Machine-learning estimates, not calculations

estimated r2SCAN+rVV10 predicts that cubic Ge(110) deposited on sulvanite-type Cu₃TaTe₄(100) has an ideal work of separation of 0.73 J m-2. estimated r2SCAN+rVV10 gives cubic HfN(100) deposited on WC-type ZrTe(112̄0) an ideal work of separation of 1.63 J m-2.